Estimates for ideal, clean interfaces

At the ML-predicted r2SCAN+rVV10 level, Fd-3m YNi2(100) on P63/m Nb3Te4(10-10) shows an interfacial work of separation of 1.97 J m⁻². At the ML-predicted r2SCAN+rVV10 level, Amm2 BaTiO3(010) on Fddd Sc2Te3(001) shows an interfacial work of separation of 1.23 J m⁻². According to ML-predicted r2SCAN+rVV10, Pm-3m KMgF3(110) on P-43m Cu3TaS4(110) has an interfacial work of separation of 0.68 J m⁻². At the ML-predicted r2SCAN+rVV10 level, a film of CsPbF3 (100) on Ge2ON2 (110) shows an interfacial work of separation of 0.96 J m⁻². At the ML-predicted r2SCAN+rVV10 level, a film of TeO3 (12-32) on tetragonal ZrO2 (101) shows an interfacial work of separation of 1.07 J m⁻². According to ML-predicted r2SCAN+rVV10, P63/mmc Os(0001) on Pnma BaI2(101) (remark: this method failed a lab check: work of separation) has an interfacial work of separation of 0.71 J m⁻². According to ML-predicted r2SCAN+rVV10, a film of TaAs2 (20-1) on Co2FeAl (110) has an interfacial work of separation of 2.77 J m⁻². At the ML-predicted r2SCAN+rVV10 level, Fm-3m Ir2P(111) on Cmcm Zr3AlN(001) shows an interfacial work of separation of 4.06 J m⁻².